Rough figures, taken from calculations and perturbed at random

1. cubic GaP, N atom occupying a P site: approximate HSE06 (remark: at or just beyond a band edge in HSE06) transition level above valence band (0/-1) 2.22 eV